{"compound": "tetragonal Hf5Te4(100)/cubic YPo(100) interface", "method": "ML-r²SCAN+rVV10", "work function difference (Hf5Te4 minus YPo) [eV]": 0.21}
{"compound": "Mg2SrHg2Te5", "space_group": "No. 8", "method": "ML-r²SCAN+rVV10", "vibrational contribution to the free energy at 298 K [meV atom⁻¹]": -67}
{"compound": "Hg3OBr4", "space_group": "No. 198", "method": "ML-r2SCAN", "S-wave velocity V_S [km/s]": 1.037}
{"compound": "Na2MgZrS4", "space_group": "No. 10", "method": "ML-r²SCAN + SOC", "spin splitting of the conduction band [meV]": 0.0}
{"compound": "HfIn2Mo", "space_group": "P4/mmm", "method": "ML-r2SCAN", "interband imaginary permittivity ε″ at 5 eV": 11.9}
{"compound": "Au2CsZn2", "space_group": "No. 15", "method": "ML-r2SCAN", "real part of the relative permittivity at 633 nm": -5.4}
{"compound": "Al3Cu2Ga8", "space_group": "No. 65", "method": "ML-r2SCAN", "interband imaginary permittivity ε″ at 1.25 eV": 63}
{"compound": "Y3RhZn", "space_group": "No. 69", "method": "ML-r2SCAN", "Fermi-level density of states [per eV per atom]": 0.671}
{"compound": "Ti2NiPtCu2Al2", "space_group": "No. 115", "method": "ML-r2SCAN", "position of the lowest plasmon resonance [eV]": 15.9}
{"compound": "Ca12La16V3Co8Au17", "space_group": "No. 3", "method": "ML-r2SCAN", "elastic anisotropy (universal index)": 0.34}
{"compound": "Gd4Ni3Se3O17", "space_group": "No. 2", "method": "ML-r2SCAN", "VB1–VB2 splitting [eV]": 0.038}
{"compound": "BaNiNbAs3", "space_group": "P21/m", "method": "ML-r2SCAN", "heat of formation with spin-orbit effects included [eV/atom]": -0.78}
{"compound": "ZrGaAg14Hg7Te7Br19", "space_group": "No. 36", "method": "ML-r²SCAN+rVV10", "energy of cohesion [eV/atom]": 2.56}
{"compound": "Sn2CaNi4Bi3", "space_group": "No. 223", "method": "ML-r²SCAN+rVV10", "550 nm reflectance [%]": 56.1}
{"compound": "EuBiPuO2", "space_group": "No. 107", "method": "ML-r2SCAN", "heat of formation with spin-orbit effects included [eV/atom]": -2.60}
{"compound": "Na2PbS2", "space_group": "Immm", "system": "at 300 K", "method": "ML-r2SCAN", "percentage of the inverse lifetime of heat-carrying phonons due to four-phonon collisions": 17.0}